Calculated results with some random noise added

Migration of the Ga interstitial in hexagonal La₂O₃ in #164 (q = +3) was studied in approximate r²SCAN (remark: The lowest form's or the saddle's largest moves, in the smaller cell and then in HSE06, add up to over 0.8 Å, so HSE06's value is less sure), where its migration barrier (within the (0 0 1) plane) equals 0.5 eV.
Within approximate HSE06, migration of the Al_B–V_B pair in zincblende BN in #216 (q = -3) is found to have a migration barrier (in all three dimensions) of 3.41 eV.
Within approximate r²SCAN, migration of the Fe interstitial in bulk 2H-WS₂ in #194 (q = 0, unpaired electrons: 2) is found to have a migration barrier (within the (0 0 1) plane) of 0.73 eV.
Within approximate r²SCAN, migration of the Sb interstitial in bixbyite In₂O₃ in #206 (q = +5) (remark: In r2SCAN a form with the displaced host atom further from the guest, or the host further rearranged, lies up to 1.4 eV below the lowest compact form) is found to have a migration barrier (in all three dimensions) of 1.72 eV.
Within approximate r²SCAN, migration of the O_Ge–V_Ge pair in diamond-cubic Ge in #227 (q = 0) (remark: At the lowest form or the saddle a carrier is only weakly bound, and spreads over much of the supercell) is found to have a migration barrier (in all three dimensions) of 1.24 eV.
Within approximate r²SCAN, migration of the Ar interstitial in polar orthorhombic HfO₂ in #29 (q = 0) is found to have a migration barrier (along [1 0 0]) of 1.39 eV.